Estimates, from a fitted model

Each compound, then its ML-estimated melting point [K]
Ba3Sb2 1617
NiH4N2 695
Tl2GeAs2Se6 643
In4GeH6C2S7 680
P2Te3 642
Fe2NiK2 764
AgPdSr 1214
Y2Bi 2120